Estimates for ideal, clean interfaces

Formula; Theory; Remark; W_sep [J/m^2]
Ru(10-10)/RuAl2(101); ML-estimated r2SCAN+rVV10; this method failed a lab check: work of separation; 4.5
P63/mmc AuSn(10-10) on Fd-3m LiZn(100); ML-estimated r2SCAN+rVV10; -; 1.67
Pm-3m Ti3InN(100) on P63/mmc Co(0001); ML-estimated r2SCAN+rVV10; -; 4.12
NaCl(100)/K2SnCl6(110); ML-estimated r2SCAN+rVV10; -; 0.11
NdMg2(111)/Nb3Pt(111); ML-estimated r2SCAN+rVV10; -; 3.17
Pnma NiGe(001) on I-42m NiSi3P4(100); ML-estimated r2SCAN+rVV10; this method failed a lab check: work of separation; 2.02
Cr(100)/NbB(001); ML-estimated r2SCAN+rVV10; -; 4.33
AlB2-type YSi2(10-10)/VN(100); ML-estimated r2SCAN+rVV10; -; 1.65
HfB12(110)/Sc2S3(001); ML-estimated r2SCAN+rVV10; this method failed a lab check: work of separation; 1.77
K(110)/antifluorite-structured Na2O(110) interface; ML-estimated r2SCAN+rVV10; this method failed a lab check: a work of adhesion's change between two substrates; 0.46
Co(0001)/Si-terminated 312 MAX-structured Ti3SiC2(0001) interface; ML-estimated r2SCAN+rVV10; this method has passed no lab check, and failed one on pairs that react; 4.44
Fm-3m NbN(100) on P42/mnm TiO2(100); ML-estimated r2SCAN+rVV10; this method failed a lab check: work of separation; 1.43
TiGe2(111)/hexagonal NbN(10-11); ML-estimated r2SCAN+rVV10; -; 2.91
HfW2(111)/ZrTe2(0001); ML-estimated r2SCAN+rVV10; -; 2.09
Fe(100)/LaOF(100); ML-estimated r2SCAN+rVV10; this method failed a lab check: work of separation; 0.75
CsPbCl3(100)/FeS2(100); ML-estimated r2SCAN+rVV10; -; 0.62
Pd3B(010)/Ti3Ge(101); ML-estimated r2SCAN+rVV10; -; 3.94
ScPd3(111)/AlInN2(010) [wurtzite (10-10)]; ML-estimated r2SCAN+rVV10; this method failed a lab check: work of separation; 2.52
P6/mmm NbAu2(10-10) on Fm-3m ThGe(100); ML-estimated r2SCAN+rVV10; -; 3.07
ZrB2(0001)/Li3Sb(100); ML-estimated r2SCAN+rVV10; this method failed a lab check: work of separation; 1.8
ThRh3(100)/InP(110); ML-estimated r2SCAN+rVV10; this method failed a lab check: work of separation; 3.97
RuS2(100)/Ag2ZnSnS4(001); ML-estimated r2SCAN+rVV10; -; 0.78
Y2BiO2(001)/FeRh(100); ML-estimated r2SCAN+rVV10; -; 2.75
P42/mnm SnO2(110) on F-43m InSb(110); ML-estimated r2SCAN+rVV10; -; 1.08
FeRh(110)/Ni2Ge(100); ML-estimated r2SCAN+rVV10; -; 3.44
Bi4Si3O12(110)/cubic SrZrO3(110); ML-estimated r2SCAN+rVV10; -; 1.15
Sn(101)/Mo2N(100); ML-estimated r2SCAN+rVV10; -; 2.12
ZrRu(111)/MgI2(01-11); ML-estimated r2SCAN+rVV10; this method failed a lab check: work of separation; 1.55
HfSe3(001)/tetragonal GeO2(100); ML-estimated r2SCAN+rVV10; -; 0.24
Pt2Si(100)/V3B2(110); ML-estimated r2SCAN+rVV10; -; 4.91
RbF(100)/DyNiSb(100); ML-estimated r2SCAN+rVV10; -; 0.64
ZrRh3(111)/AlGaAs2(100) [zincblende (110)]; ML-estimated r2SCAN+rVV10; this method failed a lab check: work of separation; 2.82